Estimated by a model fitted to DFT

Within ML-r²SCAN+rVV10, Ti5Te4(100) (I4/m) on a ThN(100) (Fm-3m) substrate is found to have a work of separation of 0.77 J/m².
Within ML-r²SCAN+rVV10, IrO2(110) (P42/mnm) on a ScNi2(100) (Fd-3m) substrate is found to have a work of separation of 4.44 J/m².
PbZrO3(001) (Pbam) on an AcOCl(001) (P4/nmm) substrate was studied in ML-r²SCAN+rVV10, where its work of separation equals 0.81 J/m².
Within ML-r²SCAN+rVV10, Ta2GaC(0001) (P63/mmc) on a Hf3Te2(001) (I4/mmm) substrate is found to have a work of separation of 1.74 J/m².
NiO(100) (Fm-3m) on a KO(010) (Cmce) substrate was studied in ML-r²SCAN+rVV10, where its work of separation equals 0.54 J/m².
P63/mmc PdTe(10-10) on Pm-3m BaZrO3(100) was studied in ML-r²SCAN+rVV10 (remark: this method failed a lab check: work of separation), where its work of separation equals 0.53 J/m².
Within ML-r²SCAN+rVV10, LaSe(100) (Fm-3m) on a HoS(100) (Fm-3m) substrate is found to have a work of separation of 0.88 J/m².
IrGe(101) (Pnma) on an YSi2(11-20) (P6/mmm) substrate was studied in ML-r²SCAN+rVV10, where its work of separation equals 2.48 J/m².
HfO2(101) (P42/nmc) on a CaGeN2(110) (I-42d) substrate was studied in ML-r²SCAN+rVV10, where its work of separation equals 1.38 J/m².
MoO2(10-1) (P21/c) on a CoSn2(100) (I4/mcm) substrate was studied in ML-r²SCAN+rVV10, where its work of separation equals 0.81 J/m².
MoO2(100) (P21/c) on a Te2O5(10-1) (P21) substrate was studied in ML-r²SCAN+rVV10 (remark: this method failed a lab check: work of separation), where its work of separation equals 2.58 J/m².
Ho(10-10) (P63/mmc) on a CaBr2(010) (Pnnm) substrate was studied in ML-r²SCAN+rVV10 (remark: this method failed a lab check: work of separation), where its work of separation equals 0.58 J/m².